| crystal | functional | remark | n-SBH [eV] |
|---|---|---|---|
| Na2Te(111) with a Pd4Se(100) overlayer | ML-r2SCAN+rVV10 with HSE06 band edges | this method failed a lab check | 0.85 |